Surrogate-model predictions

| formula | functional | remark | work of separation [J/m²] |
|---|---|---|---|
| Ta2N (0001)/GeF2 (101) junction | surrogate r2SCAN+rVV10 | this method failed a lab check: work of separation | 2.55 |